Estimates from a network trained on simulations for known or invented materials (not calculations)

Ca2LaGa [R3m], neutral Ga vacancy, Ga-rich / ML-r2SCAN+rVV10 / ΔEf 1.78 eV